Estimates from a network trained on simulations

We ran ML-r2SCAN on the Vac_Ag⁰ defect in tetragonal Co2Ag3 (I4/mmm) (Ag-rich conditions) and found that its formation energy E_f is 0.7 eV.